Machine-learning estimates for real and hypothetical materials (not calculations)

| crystal | functional | remark | Schottky barrier to the conduction band [eV] |
|---|---|---|---|
| P63/mmc Re(0001) on F-43m InP(110) | ML-r2SCAN+rVV10 with HSE06 band edges | this method failed a lab check | 0.1 |
| MnGa(001) (P4/mmm) on zinc aluminate (100) (Fd-3m), lattice match 2 | ML-r2SCAN+rVV10 with HSE06 band edges | this method failed a lab check | 2.4 |
| palladium(110) (Fm-3m) on calcium orthogermanate (010) (Pnma) | ML-r2SCAN+rVV10 with HSE06 band edges | this method failed a lab check | 2.0 |
| VRh3(111) (Pm-3m) on rubidium telluride (111) (Fm-3m) | ML-r2SCAN+rVV10 with HSE06 band edges | this method failed a lab check | 0.1 |
| Fm-3m Al(100) on Pnma YScO3(110) | ML-r2SCAN+rVV10 with HSE06 band edges | this method failed a lab check | 2.1 |
| vanadium diboride (10-12) (P6/mmm) on potassium lutetium sulfide (10-14) (R-3m), lattice match 2 | ML-r2SCAN+rVV10 with HSE06 band edges | this method failed a lab check | 0.8 |
| scandium monogermanide (001) (Cmcm) on gallium phosphate (0001) (P3121) | ML-r2SCAN+rVV10 with HSE06 band edges | this method failed a lab check | 1.8 |
| Sr2Nb5O9(001) (P4/mmm) on lanthanum nitride (100) (Fm-3m) | ML-r2SCAN+rVV10 with HSE06 band edges | this method failed a lab check | -0.5 |
| lutetium monosulfide (100) (Fm-3m) on carbon(111) (Fd-3m) | ML-r2SCAN+rVV10 with HSE06 band edges | this method failed a lab check | 4.2 |
| palladium silicide (10-10) (P-62m) on germanium dioxide (110) (P42/mnm), lattice match 3 | ML-r2SCAN+rVV10 with HSE06 band edges | this method failed a lab check | 0.4 |
| titanium nitride (100) (Fm-3m) on cadmium diarsenide (100) (I4122) | ML-r2SCAN+rVV10 with HSE06 band edges | this method failed a lab check | 0.1 |
| Pd16S7(110) (I-43m) on germanium telluride (111) (Fm-3m) | ML-r2SCAN+rVV10 with HSE06 band edges | this method failed a lab check | 0.4 |